crystal	symmetry	method	shear elastic modulus [GPa]
orthorhombic Ba2MgO3 (barium magnesium oxide)	#71	ML-DFT-r2SCAN	37